| Formula | Space group | System | Theory | Remark | Result |
|---|---|---|---|---|---|
| a-SnBAlOxNy (Sn:B:Al = 57:23:20, O:N = 36:64) | - | - | ML-r²SCAN+rVV10 | a learned potential made the glass | modulus of elasticity in tension 104 GPa |
| VSb₃Mo₄O₂₀F₄ | P1̄, #2 | - | ML-r²SCAN+rVV10 | without LO-TO splitting | highest-frequency Γ mode without LO–TO splitting 1027 cm^-1 |
| Ba₆Ho₆In₂₈Co₃Ag₈ | Pmmn, #59 | - | ML-r2SCAN | - | plasma frequency 2.26 eV |
| Ba24GeZr7O40 | I-4m2 | (112) surface | ML-r2SCAN | - | surface energy 0.85 J m⁻² |
| Bi(0001) on Sb2O3(100) (valentinite structure) | - | - | ML-r²SCAN+rVV10 with HSE06 band edges | - | n-type Schottky barrier 1.35 eV |
| Sn₂Bi₂S₅ bilayer | - | - | ML-r²SCAN+rVV10 | this method failed a lab check | work of separation W_sep 0.293 J m⁻² |
| LiAlW4Ge7N16 | R-3m | - | ML-r2SCAN | - | incompressibility 108 GPa |
| TaMnTe4 | Pmn21 | - | ML-r²SCAN+rVV10 | - | plasma frequency 2.08 eV |
| Pb(111) on Y2SiO5(−111) (X2 oxyorthosilicate structure) | - | - | ML-r²SCAN+rVV10 | this method failed a lab check | W_sep 0.55 J m⁻² |
| Mg3Ta4Si3Ni8H9 | P31m | - | ML-r2SCAN | - | shear modulus G 72 GPa |
| 1L PdS₂/Sc (0001) interface | - | - | ML-r²SCAN+rVV10 | - | energy per unit area to separate the interface into unrelaxed slabs 6.79 J m⁻² |
| film of Mo (110) on Bi₂Te₂Se (0001) | - | - | ML-r²SCAN+rVV10 with HSE06 band edges | this method failed a lab check | n-type Schottky barrier -0.70 eV |
| a-Si–C–N–H (42 at.% Si, 17 at.% C, 24 at.% N and 17 at.% H, mass density 2.580 g cm⁻³) | - | - | ML-r²SCAN+rVV10 | a learned potential made the glass | per-atom formation energy -0.40 eV per atom |
| CaPtO₃ (110)/ZrSe₂ (0001) interface | - | - | ML-r²SCAN+rVV10 with HSE06 band edges | - | valence band offset E_v(CaPtO₃) − E_v(ZrSe₂) -0.54 eV |
| Cd6Si8Ni9Ir6Au3 | I-42m | - | ML-r2SCAN | - | formation energy from the elements -0.40 eV per atom |
| amorphous SiO₂/HfO₂ with a mixed-oxide dipole layer (75% Tb, 25% Gd) | - | - | ML-r2SCAN | a learned potential made the glass; this method failed a lab check; the HfO2 is largely crystalline | threshold voltage shift -0.423 V |
| Sr₃SiO (010)/GeSe (100) interface | - | - | ML-r²SCAN+rVV10 | this method failed a lab check | W_sep 1.02 J m⁻² |
| ZnSn₂S₃ | Pnma, #62 | (0 0 1) surface | ML-r2SCAN | - | VBM depth below vacuum 5.09 eV |
| Cu₄ZnS₃ | C2, #5 | (1 1 1̄) surface, from the bulk band edges | ML-HSE06 | - | VBM depth below vacuum 5.59 eV |
| a-HfAlOxNy (Hf:Al = 84:16, O:N = 75:25) | - | - | ML-r2SCAN | a learned potential made the glass | low-frequency dielectric constant 20.4 |
| LiNbMoO₆ | Pnnm, #58 | - | ML-r2SCAN | - | incompressibility 83 GPa |
| Ca₃GeSe₄ | P4/mmm, #123 | - | ML-r²SCAN+rVV10 | without LO-TO splitting | highest-frequency Γ mode without LO–TO splitting 225 cm^-1 |
| Zr6RhAu | I4/mmm | - | ML-r2SCAN | - | plasma frequency 3.47 eV |
| NbIr on GaN(10-10) | - | - | ML-r2SCAN | - | interfacial energy σ 1.43 J m⁻² |
| Ag₃Be₂Ge₃P₆ | I4̄3m, #217 | Ag vacancy (V_{Ag}) | ML-r²SCAN with HSE06 band edges | further charges may be stable | acceptor ionization energy (0/-1) 0.03 eV |
| CuNb₃O₈ | Cmcm, #63 | - | ML-HSE06 | - | static dielectric constant 18.9 |
| A15 W | - | dilute Ga impurity | ML-r2SCAN | - | solution energy E_sol (elemental solute reference) 0.50 eV |
| CaAl2ThO6 | Pmn21 | - | ML-r2SCAN | - | electronic contribution to the dielectric constant 4.00 |
| HfZn | Cmcm, #63 | - | ML-r2SCAN | without LO-TO splitting | highest-frequency Γ mode without LO–TO splitting 220 cm^-1 |
| a-Hf₀.₈₅Si₀.₀₈Ta₀.₀₇O₂.₀₃₅ | - | - | ML-r2SCAN | a learned potential made the glass | low-frequency dielectric constant 17.6 |
| junction between LaₓBi₁₋ₓInO₃ (x = 0.5) and NaSbO₃, strained to Ca₀.₅Pb₀.₅Zr₀.₅Ge₀.₅O₃ (001) | - | - | an ML model of a dielectric-dependent hybrid + spin-orbit coupling | this method failed a lab check | conduction band offset E_c(NaSbO₃) − E_c(La₀.₅Bi₀.₅InO₃) -2.43 eV |
| ordered GaSb₀.₅P₀.₅ | I4̄2d, #122 | - | ML-r²SCAN+rVV10 | without LO-TO splitting | highest-frequency Γ mode without LO–TO splitting 352 cm^-1 |